Q: What does ML-DFT (r2SCAN) give for a neutral O vacancy defect (VO) in tetragonal Ca$_{2}$Al$_{2}$SiO$_{7}$ in P$\bar{4}$2$_{1}$m (oxygen chemical potential at its upper limit)?
A: The formation energy E$_{f}$ is 6.07 eV.